ML-r2SCAN predicts that amorphous Fe0.48Co0.39C0.13 (remark: a learned potential made the glass) has a formation energy of 0.2 eV/atom.
ML-r2SCAN predicts that amorphous Co0.8Fe0.11Hf0.09 (remark: a learned potential made the glass) has a formation energy of 0.0 eV/atom.